trigonal BaPb₂Br₆ (space group P3̄1m) by ML-r²SCAN+rVV10 -> formation energy -1.49 eV per atom
orthorhombic TiTa₆Ru₂ (space group Fmm2) by ML-r²SCAN -> formation energy -0.27 eV per atom
trigonal Pd₈Pt₃Au (space group P3̄1c) by ML-r²SCAN -> formation energy -0.02 eV per atom
Sr3Se2F2 (space group I213) by ML-r²SCAN -> formation energy -3.03 eV per atom
orthorhombic Ta₄Ti₄Se₃S₉ (space group Cmmm) by ML-r²SCAN -> formation energy -1.34 eV per atom
orthorhombic Mg₃SeO₆ (space group Cmc2₁) by ML-HSE -> formation energy -1.90 eV per atom
La3NbO (space group Pm-3m) by ML-r²SCAN -> formation energy -1.07 eV per atom
monoclinic GaAs₃O₉ (space group C2/c) by ML-r²SCAN+rVV10 -> formation energy -1.42 eV per atom